Estimates, from a fitted model

For each compound: ML-estimated highest phonon frequency [cm⁻¹]; ML-estimated volume per atom [Å³]; ML-estimated thermal conductivity [W/m·K]
nickel copper aluminum oxide (Ni$_{0.7}$Cu$_{0.3}$Al$_{2}$O$_{4}$), 810 9.37 6.9
TaN$_{0.81}$Se$_{0.0039}$O$_{0.1261}$ (No. 189), 707 11.62 18.9
rubidium cesium fluoride (Rb$_{0.6}$Cs$_{0.4}$F), 177 24.2 0.90
titanium nitride fluoride, 750 11.14 7.3
KCaH$_{8}$O$_{7}$, 3693 9.73 2.03
Co$_{0.46}$Fe$_{0.54}$CO$_{3}$, 1443 9.72 4.12
R-3 NaCo0.25Rh0.75F6, 641 13.47 1.90
AgGa(SeO$_{4}$)$_{2}$, 959 13.37 1.81
calcium niobium iron oxide (Ca$_{2}$NbFeO$_{6}$) (No. 14), 789 11.69 3.20
Rb2NaSc0.98Ti0.02F6, 506 16.02 1.89
Ge5Te4, 185 26.5 1.58
Na2KMnO6F6, 978 13.94 1.35
Te0.62Se0.38, 187 30.3 1.61
strontium iridium fluoride (SrIrF$_{6}$), 637 13.44 1.59
Fd-3m Mg0.08Mn0.92Al2O4, 789 9.89 7.8
Na6Mn3VW6S28, 518 23.8 1.57
SbS, 302 25.5 1.44
Nb$_{2}$SeO$_{6}$, 925 13.61 2.26
lithium aluminum chromium oxide (Li$_{3}$AlCr$_{2}$O$_{6}$), 659 8.54 4.57
CrAg(PO$_{3}$)$_{2}$, 1213 12.12 2.38
Li$_{2}$CoMo$_{0.5}$W$_{1.5}$O$_{8}$, 918 10.49 2.35
K2CuI4, 172 39.6 0.64
K1.98Cs0.02O, 231 22.1 2.58
Gd$_{2}$BC, 660 18.47 10.8
CsSeSiN, 1236 26.3 1.53
O$_{6}$Sb$_{2}$SiSr, 896 15.36 2.20
Mg-Ho compound Mg$_{0.8}$Ho$_{0.2}$, 274 24.8 27.1
Rb$_{3}$CoI$_{4}$NO$_{3}$, 1117 32.6 0.73
vanadium iron nickel antimonide (VFe$_{0.893}$Ni$_{0.057}$Sb), 295 16.34 9.7
gadolinium scandium oxide (Gd$_{7}$ScO$_{12}$), 619 15.08 3.81
Ag$_{2}$Te$_{2}$S$_{7}$, 415 23.9 0.71
MnSbS$_{0.36}$Se$_{2.64}$, 263 23.9 1.09